Estimates from a network trained on simulations for possibly hypothetical materials (not calculations)

[ML-r2SCAN+rVV10] film of platinum(100) on tetragonal germanium dioxide (100): potential step due to the interface dipole = -0.43 eV
[ML-r2SCAN+rVV10] film of VFeSb(110) on indium fluoride (0001): potential step due to the interface dipole = -1.03 eV
[ML-r2SCAN+rVV10] film of Ni3Sn4(100) on MgO2H2(0001): potential step due to the interface dipole = 2.60 eV
[ML-r2SCAN+rVV10] P21/c As2Se3(010) on Fd-3m Si(100): potential step due to the interface dipole = 0.10 eV
[ML-r2SCAN+rVV10] film of calcium sulfate (100) on rhombohedral barium titanate (11-20): potential step due to the interface dipole = 0.83 eV
[ML-r2SCAN+rVV10] film of lead fluoride (111) on barium zinc fluoride (010): potential step due to the interface dipole = 0.05 eV
[ML-r2SCAN+rVV10] film of indium monoselenide (0001) (P-6m2) on monoclinic zirconia(111): potential step due to the interface dipole = -0.15 eV
[ML-r2SCAN+rVV10] film of SrSi6N8(100) on IGZO(11-20): potential step due to the interface dipole = 1.59 eV
[ML-r2SCAN+rVV10] P63/mmc InGaO3(11-20) on Fm-3m BaS(100): potential step due to the interface dipole = 0.97 eV
[ML-r2SCAN+rVV10] film of thorium monoselenide (100) on Cs2Se3(010): potential step due to the interface dipole = 0.30 eV
[ML-r2SCAN+rVV10] film of iridium(110) on potassium bromide (100), coincidence cell 2: potential step due to the interface dipole = 2.22 eV
[ML-r2SCAN+rVV10] film of nickel ditelluride (0001) on zinc oxide (10-10): potential step due to the interface dipole = -0.52 eV